Surrogate-model predictions for real and hypothetical materials (not first-principles results)

a-Al0.7Nb0.3O1.8 deposited on monolayer MoSe2 | ML-r2SCAN with hybrid band edges (remark: a learned potential made the glass; this method failed a lab check) | conduction band offset (Al0.7Nb0.3O1.8 relative to MoSe2): 0.85 eV
amorphous Tm0.5Mg0.5O0.91N0.23 on monolayer WS2 | ML-r2SCAN with hybrid band edges (remark: a learned potential made the glass; this method failed a lab check; 4f levels left out) | conduction band offset (Tm0.5Mg0.5O0.91N0.23 relative to WS2): 2.47 eV
a-Ba0.7La0.3O1.15 deposited on 4H-SiC | ML-r2SCAN with hybrid band edges (remark: a learned potential made the glass; this method failed a lab check) | conduction band offset (Ba0.7La0.3O1.15 relative to 4H-SiC): -0.44 eV
amorphous Zr1O1.22N0.52 on Ge | ML-r2SCAN with hybrid band edges (remark: a learned potential made the glass; this method failed a lab check) | conduction band offset (Zr1O1.22N0.52 relative to Ge): 1.42 eV
a-Hf0.5Sc0.5O1.27N0.32 deposited on Ge | ML-r2SCAN with hybrid band edges (remark: a learned potential made the glass; this method failed a lab check) | conduction band offset (Hf0.5Sc0.5O1.27N0.32 relative to Ge): 2.20 eV
a-Ge2B2O7 deposited on 4H-SiC | ML-r2SCAN with hybrid band edges (remark: a learned potential made the glass; this method failed a lab check) | conduction band offset (Ge2B2O7 relative to 4H-SiC): 1.49 eV
a-MgHfO3 deposited on Si | ML-r2SCAN with hybrid band edges (remark: a learned potential made the glass; this method failed a lab check) | conduction band offset (MgHfO3 relative to Si): 1.65 eV
amorphous GeO2 on In2AsP | ML-r2SCAN with hybrid band edges (remark: a learned potential made the glass; this method failed a lab check) | conduction band offset (GeO2 relative to In2AsP): 1.86 eV
amorphous Mg0.7Al0.3O1.15 on 4H-SiC | ML-r2SCAN with hybrid band edges (remark: a learned potential made the glass; this method failed a lab check) | conduction band offset (Mg0.7Al0.3O1.15 relative to 4H-SiC): 0.28 eV
amorphous Pr0.7Y0.3O1.5 on GaN | ML-r2SCAN with hybrid band edges (remark: a learned potential made the glass; this method failed a lab check; 4f levels left out) | conduction band offset (Pr0.7Y0.3O1.5 relative to GaN): 1.43 eV
amorphous Ga2Si2O7 on GaN | ML-r2SCAN with hybrid band edges (remark: a learned potential made the glass; this method failed a lab check) | conduction band offset (Ga2Si2O7 relative to GaN): 2.03 eV
a-In0.8La0.2O1.5 deposited on InP | ML-r2SCAN with hybrid band edges (remark: a learned potential made the glass; this method failed a lab check) | conduction band offset (In0.8La0.2O1.5 relative to InP): -0.23 eV
amorphous Nd2O3 on Ge7Sn | ML-r2SCAN with hybrid band edges (remark: a learned potential made the glass; this method failed a lab check; 4f levels left out) | conduction band offset (Nd2O3 relative to Ge7Sn): 2.82 eV
amorphous Sr0.6Si0.4O1.4 on monolayer MoTe2 | ML-r2SCAN with hybrid band edges (remark: a learned potential made the glass; this method failed a lab check) | conduction band offset (Sr0.6Si0.4O1.4 relative to MoTe2): 2.99 eV
amorphous Y0.9Sc0.1O1.5 on GaP | ML-r2SCAN with hybrid band edges (remark: a learned potential made the glass; this method failed a lab check) | conduction band offset (Y0.9Sc0.1O1.5 relative to GaP): 1.14 eV
amorphous Si0.9Zr0.1O1.33N0.15 on GaN | ML-r2SCAN with hybrid band edges (remark: a learned potential made the glass; this method failed a lab check) | conduction band offset (Si0.9Zr0.1O1.33N0.15 relative to GaN): 3.46 eV